Neural-network predictions for known or invented materials (not calculations)

| formula | symmetry | case | functional | κL (isotopically pure) [W/(m K)] |
|---|---|---|---|---|
| BaCaBeP2 | C2/c | at 300 K | ML-r²SCAN+rVV10 | 3.3 |
| BaAl₇Sn₄O₁₆ | Fd3̄m | T = 300 K | ML-DFT (r2SCAN) | 3.5 |